1. Pd2Sb3 (R-3c): ML-r2SCAN ε″ (interband, 0.5 eV) 82
2. Na8SiN4 (Fd-3m), at 300 K: ML-r2SCAN median mean free path of heat-carrying phonons 20.0 nm
3. monoclinic AlAsHWCl$_{7}$ (No. 4): ML-r²SCAN+rVV10 Young's modulus 16.4 GPa
4. LaWO4 (I41/a): ML-r²SCAN+U electron m* (∥ c) 8.1 m₀
5. Ba2ZnSn6 (P-3m1): ML-r2SCAN Poisson ratio 0.296
6. orthorhombic Ti$_{2}$ScO$_{4}$ (No. 74): ML-r2SCAN v$_{l}$ 7.95 km/s
7. orthorhombic CaSSi$_{10}$ (No. 47): ML-r2SCAN ε″ (interband, 0.5 eV) 6.8
8. Fe5OsAl2 (Immm): ML-r2SCAN volume 12.6 Å³/atom
9. cubic ordered Al$_{0.5}$Ga$_{0.5}$As$_{0.75}$P$_{0.25}$ (No. 215): ML-r²SCAN+rVV10 and r²SCAN magnitude of the hydrostatic piezoelectric coefficient d$_{h}$ 0.02 pC/N
10. W3As2 (P4/m): ML-r2SCAN 450 nm reflectance 47.1 %
11. triclinic ZnInAlTeSe$_{3}$ (No. 1): ML-r²SCAN+rVV10 F$_{vib}$(50 K) 28.7 meV/atom
12. LaMg4Ag (Pmma): ML-r2SCAN volume 24.6 Å³/atom